# ML estimates for real and hypothetical materials

With ML-DD-RSH-CAM, we obtain for a vacancy on the mercury sublattice (V(Hg)) in As2Hg (Pna21) (remark: further charges may be stable) a transition level above valence band (+1/0) of 0.03 eV.

With ML-r²SCAN with HSE06 band edges, we obtain for tungsten replacing tantalum (W(Ta)) in O4ScTa (P2/c) (remark: further charges may be stable) a transition level above valence band (+1/0) of 4.07 eV.

Calculations on a native barium interstitial (Ba(i)) in Ba2Se3Zn (Cmc21) with ML-HSE06 (remark: further charges may be stable) yield a transition level above valence band (+1/0) of 2.49 eV.

With ML-HSE06, we obtain for manganese on the cadmium site (Mn(Cd)) in CdMnO6Sn2 (R3) (remark: further charges may be stable) a transition level above valence band (+1/0) of 0.73 eV.

With ML-HSE06, we obtain for interstitial H in Cu2MgSnSe4 (I-4) (remark: further charges may be stable) a transition level above valence band (+1/0) of 0.94 eV.

Calculations on a native sulfur interstitial (S(i)) in Al2Be2S5 (P-3m1) with ML-HSE06 (remark: further charges may be stable) yield a transition level above valence band (+1/0) of 0.66 eV.

With ML-r²SCAN+rVV10 with HSE06 band edges, we obtain for gadolinium replacing magnesium (Gd(Mg)) in Cd4MgS5 (I-4) (remark: further charges may be stable; 4f levels left out) a transition level above valence band (+1/0) of 2.55 eV.

Calculations on tin replacing indium (Sn(In)) in InKPSb3 (P21/m) with ML-DD-RSH-CAM (remark: further charges may be stable) yield a transition level above valence band (+1/0) of 0.76 eV.

Calculations on chlorine replacing selenium (Cl(Se)) in SSeSi (P21/c) with ML-r²SCAN+rVV10 with HSE06 band edges (remark: further charges may be stable) yield a transition level above valence band (+1/0) of 2.06 eV.

Calculations on a vacancy on the phosphorus sublattice (V(P)) in O6P2Zn (C2/m) with ML-HSE06 (remark: further charges may be stable) yield a transition level above valence band (+1/0) of 1.86 eV.

With ML-DD-RSH-CAM, we obtain for silver replacing tantalum (Ag(Ta)) in Li3O4Ta (C2/c) (remark: further charges may be stable) a transition level above valence band (+1/0) of 1.97 eV.

Calculations on a vacancy on the uranium sublattice (V(U)) in N4Sr3U (Pmn21) with ML-r²SCAN with HSE06 band edges (remark: further charges may be stable) yield a transition level above valence band (+1/0) of 1.53 eV.

Calculations on thallium on the neodymium site (Tl(Nd)) in NdTe6Tl9 (I4/m) with ML-DD-RSH-CAM (remark: further charges may be stable; 4f levels left out) yield a transition level above valence band (+1/0) of 0.01 eV.

Calculations on a vacancy on the boron sublattice (V(B)) in BBiO6Te (P1) with ML-HSE06 (remark: further charges may be stable) yield a transition level above valence band (+1/0) of 1.20 eV.

Calculations on titanium replacing aluminum (Ti(Al)) in Al2La4O9 (P21/c) with ML-r²SCAN with HSE06 band edges (remark: further charges may be stable) yield a transition level above valence band (+1/0) of 4.68 eV.

Calculations on vanadium on the titanium site in CaO8TiV2 (I-4m2) with ML-DD-RSH-CAM (remark: further charges may be stable) yield a transition level above valence band (+1/0) of 1.55 eV.